Machine-learning estimates, not calculations

At the ML-predicted r2SCAN+rVV10 level, Sc(0001) on Mo-ended MoB2(0001) (rhombohedral MoB2 structure) (remark: this method has passed no lab check, and failed one on pairs that react) shows an interface separation energy of 3.68 J/m^2. According to ML-predicted r2SCAN+rVV10, the Sn(100)/Pt(110) interface has a work of separation per unit area of 3.7 J/m^2. According to ML-predicted r2SCAN+rVV10, I4/mmm Ba2ZrO4(001) on F-43m ZnTe(110) has a work of separation per unit area of 0.4 J/m^2. At the ML-predicted r2SCAN+rVV10 level, the NbPd₃(001)/Cu₂ZnGeSe₄(001) interface (remark: this method failed a lab check: work of separation) shows a work of separation per unit area of 2.25 J/m^2. According to ML-predicted r2SCAN+rVV10, the NbAs(101)/Mo₂C(101) interface has a work of separation per unit area of 3.94 J/m^2. According to ML-predicted r2SCAN+rVV10, the Ti₅Si₃(101̄0)/NbRu(101) interface has a work of separation per unit area of 4.58 J/m^2. At the ML-predicted r2SCAN+rVV10 level, the YB₄(100)/Bi₂Ru₂O₇(111) interface shows a work of separation per unit area of 3.38 J/m^2. According to ML-predicted r2SCAN+rVV10, Pnma TiB(101) on I4/mmm Gd2BiO2(101) has a work of separation per unit area of 2.89 J/m^2.